Machine-learning estimates, not calculations

Sr (001)/Ta<sub>2</sub>C (01−11) was studied in ML-predicted r²SCAN+rVV10 (remark: this method has passed no lab check, and failed one on pairs that react), where its work of separation equals 1.6 J/m².